# A fitted model's guesses (not calculations)

ML-r2SCAN+rVV10 gives amorphous Sn0.66Te0.34O2 (remark: a learned potential made the glass) a Young's modulus of 88 GPa.

ML-r2SCAN+rVV10 gives amorphous In0.98Bi0.02O1.5 (remark: a learned potential made the glass) a Young's modulus of 107 GPa.

ML-r2SCAN+rVV10 predicts that amorphous Ti66N34 at 2.565 g/cm³ (remark: a learned potential made the glass) has a Young's modulus of 222 GPa.

ML-r2SCAN+rVV10 predicts that amorphous Ag0.42In0.09Sb0.25Te0.24 (remark: a learned potential made the glass) has a Young's modulus of 38 GPa.

ML-r2SCAN+rVV10 gives amorphous Ge0.41As0.21Te0.21S0.17 (remark: a learned potential made the glass) a Young's modulus of 33 GPa.

ML-r2SCAN+rVV10 predicts that amorphous In0.64Sn0.27Zn0.09Ox (remark: a learned potential made the glass) has a Young's modulus of 112 GPa.

ML-r2SCAN gives Zr0.63Cu0.37 glass (remark: a learned potential made the glass; the modulus is about 15% above a fully relaxed glass's) a Young's modulus of 72 GPa.

ML-r2SCAN+rVV10 gives amorphous Ag52Si23Al16Zn9 oxide (remark: a learned potential made the glass) a Young's modulus of 71 GPa.